ML estimates for materials that may not exist:

formula  symmetry  system  method  remark  result
Al-Si-Ti-O glass (cation ratio Al:Si:Ti = 67:20:13)  -  -  ML-r2SCAN+rVV10  a learned potential made the glass  density 3.09 g/cm3
GaSn<sub>2</sub>TaO<sub>6</sub>  R3  -  ML-r2SCAN  -  ΔE<sub>f</sub> -2.12 eV atom⁻¹
Y<sub>8</sub>Ti<sub>2</sub>S<sub>3</sub>  Pbam  neutral missing S atom (V<sub>S</sub>), S-rich  ML-r2SCAN  -  formation energy 4.89 eV
Te-Se-Ga glass (13 at.% Se and 6 at.% Ga, balance Te)  -  -  ML-r2SCAN+rVV10  a learned potential made the glass  density 5.54 g/cm3
GaHf electrode on ZrO<sub>2</sub>, with 2 interfacial O atoms per nm²  -  -  ML-r2SCAN  a learned potential made the glass  rigid work of separation 3.59 J/m²
Sr<sub>4</sub>PdIn<sub>3</sub>  Pmm2  -  ML-r2SCAN  -  predicted band gap E<sub>g</sub> 0.00 eV
K<sub>2</sub>NiO<sub>3</sub>  Cmce  -  ML-r2SCAN+U  -  shear modulus μ 19.1 GPa
Si-La-Al-O glass (cation ratio Si:La:Al = 73:19:8)  -  -  ML-r2SCAN  a learned potential made the glass  predicted band gap E<sub>g</sub> including band-tail states 4.47 eV
La<sub>3</sub>WC<sub>3</sub>  Cmcm  -  ML-r2SCAN  -  shear modulus μ 46.6 GPa
PdSn4 on SiGe(110)  -  -  ML-r2SCAN  -  interfacial energy γ 0.65 J/m²
Ca<sub>2</sub>ZnBiTe<sub>4</sub>Pt<sub>8</sub>  P31m  -  ML-r2SCAN  -  ΔE<sub>f</sub> -0.60 eV atom⁻¹
orthorhombic WTe<sub>2</sub> (001) on top of orthorhombic Pb<sub>3</sub>O<sub>4</sub> (110)  -  -  ML-r2SCAN+rVV10 with HSE06 band edges  this method failed a lab check  φ<sub>Bn</sub> 0.66 eV